- crystalline Sb3Pt on top of a-ZrO2, with 4.5 interfacial O atoms per nm²: ML-r²SCAN (remark: a learned potential made the glass; this method failed a lab check) EWF 5.08 eV
- crystalline CaRu on top of a-HfO2, with 4.5 interfacial O atoms per nm²: ML-r²SCAN (remark: a learned potential made the glass; this method failed a lab check) EWF 3.51 eV
- crystalline TiN on top of a-HfSiO4: ML-r²SCAN (remark: a learned potential made the glass; this method failed a lab check) EWF 3.93 eV
- IrY on top of a-ZrO2: ML-r²SCAN (remark: a learned potential made the glass; this method failed a lab check) EWF 3.62 eV
- crystalline CdV on top of a-HfO2: ML-r²SCAN (remark: a learned potential made the glass; this method failed a lab check) EWF 3.77 eV
- crystalline TiZrC2 on top of a-HfSiO4: ML-r²SCAN (remark: a learned potential made the glass; this method failed a lab check) EWF 4.83 eV
- crystalline Nb3ZrN4 on top of a-HfO2, with 7 interfacial O atoms per nm²: ML-r²SCAN (remark: a learned potential made the glass; this method failed a lab check) EWF 4.84 eV
- Ir3Lu on top of a-HfO2: ML-r²SCAN (remark: a learned potential made the glass; this method failed a lab check) EWF 4.04 eV
- Zr3Rh on top of a-HfO2: ML-r²SCAN (remark: a learned potential made the glass; this method failed a lab check) EWF 3.49 eV
- ScC on top of a-Al2O3: ML-r²SCAN (remark: a learned potential made the glass; this method failed a lab check) EWF 3.48 eV
- IrRu on amorphous HfO2 with 2 O/nm² between them: ML-r²SCAN (remark: a learned potential made the glass; this method failed a lab check) EWF 4.84 eV
- crystalline W3HfN4 on amorphous Al2O3 with 7 O/nm² between them: ML-r²SCAN (remark: a learned potential made the glass; this method failed a lab check) EWF 5.37 eV